Neural-network predictions for known or invented materials:

When Cl1 Cs2 I5 Re1 (I4mm, no. 107) is calculated with ML-r²SCAN+rVV10, the electron mass (along c) is 2.83 m_e. When C₆H₁₂N₂O₅ (C2/c, no. 15) is calculated with ML-r²SCAN+rVV10 shifted to the HSE06 gap, the estimated onset above band gap is 0.108 eV. When Ge vacancy in K6Ge2O7 (P21/c) (in the growth that favours it most) is calculated with ML-r²SCAN with HSE06 band edges (remark: further charges may be stable), the formation energy with Fermi level at valence band top (charge +2) is 0.89 eV. When Ga2InC (P63/mmc) is calculated with ML-r2SCAN meta-GGA, the vibrational free energy (100 K) is 38.0 meV/atom. When Al5 Ir2 Ni5 Sc6 Y6 (Cmmm, no. 65) is calculated with ML-r2SCAN meta-GGA, the elastic constant (C12) is 66 GPa. When Ca1 N4 P2 (Cc, no. 9) is calculated with ML-r2SCAN meta-GGA, the reflectance below the gap is 0.117. We ran ML-r²SCAN+rVV10 and r²SCAN on Na2 Pb1 Te4 (Pmn2₁, no. 31) and found that its highest polar longitudinal frequency is 172 cm-1. When a Mg_{Cu} center in Bi1 Cu1 O2 (P2₁/m, no. 11) is calculated with ML-HSE06 hybrid DFT (remark: further charges may be stable), the transition level below conduction band (+1/0) is 0.04 eV.